Values estimated by a neural network for materials that may not exist (not simulated directly):

We ran ML-HSE06 on Sr$_{3}$Ti$_{4}$CF$_{25}$ [P2$_{1}$/c] and found that its high-frequency dielectric constant ε$_{∞}$ is 2.29.